Predictions of a model fitted to DFT for materials that may not exist

Formula & Symmetry & Theory & Birefringence at 589 nm \\
\hline
monoclinic C$_7$H$_7$PO & P2$_1$/c & ML-r2SCAN+rVV10 shifted to the HSE06 gap & 0.197 \\
monoclinic Al$_3$MoO$_6$ & P2$_1$/m & ML-r2SCAN+U shifted to the HSE06 gap & 0.058 \\
trigonal F$_6$MnRbV & P312 & ML-r2SCAN+U shifted to the HSE06 gap & 0.0151 \\
tetragonal BaCu$_2$F$_2$Se$_2$Sr & P4mm & ML-r2SCAN shifted to the HSE06 gap & 0.196 \\
Rb3LaBi2 & Ibam & ML-r2SCAN+rVV10 shifted to the HSE06 gap & 0.44 \\
triclinic O$_{24}$Sc$_{11}$Ta$_3$ & P$\bar{1}$ & ML-r2SCAN shifted to the HSE06 gap & 0.055 \\
monoclinic Br$_6$GeRb$_2$Sn & P2$_1$/c & ML-r2SCAN shifted to the HSE06 gap + SOC & 0.116 \\
rhombohedral F$_6$K$_4$Pb & R$\bar{3}$c & ML-r2SCAN shifted to the HSE06 gap & 0.0087 \\
rhombohedral F$_6$NiSn & R$\bar{3}$ & ML-r2SCAN+U shifted to the HSE06 gap & 0.0048 \\
W3MoSe2S6 & P-6m2 & ML-r2SCAN+rVV10 shifted to the HSE06 gap & 1.38 \\
monoclinic NiSe$_3$SnSr & P2$_1$/m & ML-r2SCAN+rVV10 shifted to the HSE06 gap & 0.77 \\
trigonal Cl$_9$In$_2$Na$_3$ & P$\bar{3}$m1 & ML-r2SCAN+U+rVV10 shifted to the HSE06 gap & 0.0094 \\
Pd22H24N6S12Zn2 & P-1 & ML-r2SCAN+rVV10 shifted to the HSE06 gap & 0.71 \\
MnCr2SnO6 & R3 & ML-r2SCAN+U shifted to the HSE06 gap & 0.0227 \\
monoclinic BiBr$_6$Y & C2 & ML-r2SCAN+rVV10 shifted to the HSE06 gap & 0.062 \\
LiWO2(PO4) & Pna21 & ML-r2SCAN shifted to the HSE06 gap & 0.086 \\
monoclinic HgI$_4$K$_2$ & P2$_1$/m & ML-r2SCAN+rVV10 shifted to the HSE06 gap & 0.086 \\
monoclinic C$_4$H$_2$Br$_2$N$_2$S & P2$_1$/c & ML-r2SCAN+rVV10 shifted to the HSE06 gap & 0.55 \\
rhombohedral AcInSeTe & R$\bar{3}$m & ML-r2SCAN shifted to the HSE06 gap & 0.156 \\
trigonal FeInNiO$_6$Pt & P$\bar{3}$m1 & ML-r2SCAN+U shifted to the HSE06 gap & 0.125 \\
monoclinic Mg$_2$PSb$_3$Sn$_2$ & C2 & ML-r2SCAN+rVV10 shifted to the HSE06 gap & 0.46 \\
trigonal I$_8$InSrTl & P3m1 & ML-r2SCAN shifted to the HSE06 gap + SOC & 0.162 \\
monoclinic Mg$_2$NpRb$_3$S$_6$ & C2/m & ML-r2SCAN shifted to the HSE06 gap & 0.234 \\
monoclinic IrO$_4$Rb$_4$ & C2/m & ML-r2SCAN shifted to the HSE06 gap & 0.33 \\